These calculated values have been blurred a little, so none is exact

Q: What does approximate r2SCAN give for Pt_int carrying total charge +1 in InP (F-43m) (zinc-blende, unpaired electrons: 1)?
A: The hopping barrier for long-range diffusion (in all three dimensions) is 1.16 eV.

Task: estimate the approximate r2SCAN result for Ti-site Sr with an adjacent Ti vacancy in charge state -6 in rutile TiO2 (remark: The guest and the vacancy have formal charges of one sign, so they may repel, and be kept together only by the definition).
Answer: energy barrier for diffusion (excluding formation) (in all three dimensions) 1.71 eV